# Neural-network predictions (not calculations)

At the ML-DFT-r2SCAN level, TlLiPu2S4 (P-1) shows an n-type DOS effective mass of 9.6 mₑ. According to ML-r2SCAN+U, cubic Rb₄Pb₃PuO₁₂ (Im3̄m, #229) has an n-type DOS effective mass of 3.3 mₑ. At the ML-r2SCAN+rVV10 level, triclinic KVSi₂O₆ (P1̄, #2) shows an n-type DOS effective mass of 13.7 mₑ. At the ML-DFT-r2SCAN level, Rb2ZnSiH6 (P-1) shows an n-type DOS effective mass of 1.63 mₑ. According to ML-r2SCAN+rVV10, triclinic C₁₀H₁₇NRh₃S (P1̄, #2) has an n-type DOS effective mass of 6.2 mₑ. At the ML-r2SCAN+U level, RbGdNiO3 (Cmcm) shows an n-type DOS effective mass of 11.4 mₑ. At the ML-DFT-r2SCAN level, Fr3Zn2PdF9 (P-3m1) shows an n-type DOS effective mass of 7.2 mₑ. According to ML-r2SCAN+U, orthorhombic ZnFeCoO₄ (Imma, #74) has an n-type DOS effective mass of 2.63 mₑ. At the ML-r2SCAN+rVV10 level, BaSr2MnSe4 (Cmcm) shows an n-type DOS effective mass of 0.69 mₑ. According to ML-r2SCAN+rVV10, triclinic C₁₂H₁₀Br₂NNaO₅ (P1̄, #2) has an n-type DOS effective mass of 6.9 mₑ. According to ML-r2SCAN+U+rVV10, hexagonal Rb₃In₂Br₉ (P6₃/mmc, #194) has an n-type DOS effective mass of 0.54 mₑ. According to ML-DFT-r2SCAN, orthorhombic MoSe₃ (P2₁2₁2₁, #19) has an n-type DOS effective mass of 2.19 mₑ. At the ML-DFT-r2SCAN level, hexagonal PbBiF₇ (P6̄, #174) shows an n-type DOS effective mass of 1.90 mₑ. At the ML-DFT-r2SCAN level, orthorhombic RbLiNpS₃ (Cmcm, #63) shows an n-type DOS effective mass of 7.0 mₑ. According to ML-DFT-r2SCAN, hexagonal Sr₄Zn₃F₁₄ (P6̄2m, #189) has an n-type DOS effective mass of 0.54 mₑ. According to ML-r2SCAN+U, Ca3NiIrO6 (Cmc21) has an n-type DOS effective mass of 8.6 mₑ.